## SiO2-BaO-P2O5-GeO2 glass (25.1 mol% BaO, 9.3 mol% P2O5 and 6.6 mol% GeO2, balance SiO2)
ML-r2SCAN+rVV10 results
remark: a learned potential made the glass
density: 3.28 g/cm3

## GeO2/Ta2O5-doped SiO2 glass (3.1 mol% GeO2 and 2 mol% Ta2O5)
ML-r2SCAN+rVV10 results
remark: a learned potential made the glass
density: 2.46 g/cm3

## Si0.5Hf0.5O2 glass
ML-r2SCAN+rVV10 results
remark: a learned potential made the glass
density: 5.55 g/cm3

## amorphous Ta49Fe23W18Zr10 oxide
ML-r2SCAN+rVV10 results
remark: a learned potential made the glass
density: 6.61 g/cm3

## non-crystalline Co44Fe24B21Ta11
ML-r2SCAN meta-GGA results
remark: a learned potential made the glass
density: 9.59 g/cm3

## SnO2-CaO-WO3 glass (36 mol% CaO and 8 mol% WO3, balance SnO2)
ML-r2SCAN+rVV10 results
remark: a learned potential made the glass
density: 5.48 g/cm3

## amorphous Zr41Hf35Si24 oxide
ML-r2SCAN+rVV10 results
remark: a learned potential made the glass
density: 6.07 g/cm3

## amorphous Co59Te20Ti13W8
ML-r2SCAN meta-GGA results
remark: a learned potential made the glass
density: 8.79 g/cm3

## Te61Si36Se3 glass
ML-r2SCAN+rVV10 results
remark: a learned potential made the glass
density: 4.25 g/cm3

## Ge0.72Si0.15Ti0.13O2 glass
ML-r2SCAN+rVV10 results
remark: a learned potential made the glass
density: 3.37 g/cm3

## Hf0.81Y0.13Si0.06OxNy glass (N/(N+O) = 0.13)
ML-r2SCAN+rVV10 results
remark: a learned potential made the glass
density: 8.71 g/cm3

## Te81As12Sn7 glass
ML-r2SCAN+rVV10 results
remark: a learned potential made the glass
density: 5.74 g/cm3

## amorphous Ni39Bi38Ta23 oxide
ML-r2SCAN+rVV10 results
remark: a learned potential made the glass
density: 7.99 g/cm3

## amorphous Fe37Hf32Al31 oxide
ML-r2SCAN+rVV10 results
remark: a learned potential made the glass
density: 6.37 g/cm3

## As44Ge33Te17Se6 glass
ML-r2SCAN+rVV10 results
remark: a learned potential made the glass
density: 5.10 g/cm3

## amorphous Si68Y28P4 oxide
ML-r2SCAN+rVV10 results
remark: a learned potential made the glass
density: 3.14 g/cm3

## amorphous Fe71B22Ta7
ML-r2SCAN meta-GGA results
remark: a learned potential made the glass
density: 8.43 g/cm3

## Ge51Bi43Ag6 glass
ML-r2SCAN+rVV10 results
remark: a learned potential made the glass
density: 7.12 g/cm3

## non-crystalline Cu38B35La27
ML-r2SCAN meta-GGA results
remark: a learned potential made the glass
density: 6.59 g/cm3

## amorphous P50Hf24Se26
ML-r2SCAN+rVV10 results
remark: a learned potential made the glass
density: 6.32 g/cm3

## Sc2O3-doped HfO2 glass (8.1 mol% Sc2O3)
ML-r2SCAN+rVV10 results
remark: a learned potential made the glass
density: 8.81 g/cm3

## Te58Si28Ge8Sb6 glass
ML-r2SCAN+rVV10 results
remark: a learned potential made the glass
density: 4.61 g/cm3

## Se53Ge35Nb12 glass
ML-r2SCAN+rVV10 results
remark: a learned potential made the glass
density: 4.70 g/cm3

## amorphous Mo29Mg29Sr24Hf18 oxide
ML-r2SCAN+rVV10 results
remark: a learned potential made the glass
density: 5.53 g/cm3

## non-crystalline Co83Hf11Zr6
ML-r2SCAN meta-GGA results
remark: a learned potential made the glass
density: 9.78 g/cm3

## Al2O3/B2O3-doped SiO2 glass (8 mol% Al2O3 and 6.3 mol% B2O3)
ML-r2SCAN+rVV10 results
remark: a learned potential made the glass
density: 2.22 g/cm3

## Ge37Te36Se16P11 glass
ML-r2SCAN+rVV10 results
remark: a learned potential made the glass
density: 4.97 g/cm3

## La2O3-ZrO2-ZnO glass (33.3 mol% La2O3 and 9.3 mol% ZnO, balance ZrO2)
ML-r2SCAN+rVV10 results
remark: a learned potential made the glass
density: 5.90 g/cm3

## Sc2O3-SiO2-ZrO2 glass (32.5 mol% Sc2O3 and 23.8 mol% ZrO2, balance SiO2)
ML-r2SCAN+rVV10 results
remark: a learned potential made the glass
density: 3.64 g/cm3

## SiO2/Nb2O5-doped HfO2 glass (9.5 mol% SiO2 and 5.3 mol% Nb2O5)
ML-r2SCAN+rVV10 results
remark: a learned potential made the glass
density: 8.30 g/cm3

## Zn0.56Si0.27La0.17OxNy glass (N/(N+O) = 0.07)
ML-r2SCAN+rVV10 results
remark: a learned potential made the glass
density: 4.89 g/cm3

## La0.35Si0.33Nb0.23B0.09OxNy glass (N/(N+O) = 0.44)
ML-r2SCAN+rVV10 results
remark: a learned potential made the glass
density: 4.90 g/cm3